Estimates, from a fitted model

Columns: ML-estimated C_11 [GPa]; ML-estimated melting point T_m [kelvins]; ML-estimated elastic modulus E [GPa]
BaMnF₆ = 71, 1000, 59
Li0.5Na0.5Cl = 49, 870, 41
Yb2Hf2O7 = 340, 2600, 250
Fe₀.₆Rh₀.₄ = 220, 1700, 170
Ba₃SrAg₂Ru₂O₉ = 140, 1600, 90
Co₀.₉Rh₀.₁ = 260, 1700, 220
Na₀.₃Rb₀.₇Br = 34, 880, 19
Ca₃Rh₂Si₃O₁₂ = 300, 1900, 230
AlSi₃Mo₄ = 390, 2100, 300
Sb₅.₆Mo₃S₁.₄ = 190, 1500, 150
Li3Ge = 64, 1100, 58
Mg2SiV5 [I4/mcm] = 210, 1600, 170
BrFZn = 75, 820, 43
Cs3Sc3Bi2Mo2O15 = 120, 1400, 70
NiF₁.₉₈H₀.₀₂ = 150, 1500, 120
DySiB₂Ru₂ [I4/mmm] = 350, 2000, 250